Learned estimates of DFT results for real and hypothetical materials (not calculations).

We ran ML-r2SCAN+rVV10 with HSE06 band edges on a Ti$_{3}$C$_{2}$Cl$_{2}$ contact to 1L hafnium diselenide (remark: this method failed a lab check) and found that its n-type Schottky barrier is 0.2 eV.

When SrCaCdAs$_{2}$ (Pm, #6) is calculated with ML-r2SCAN+rVV10, the compression modulus is 50 GPa.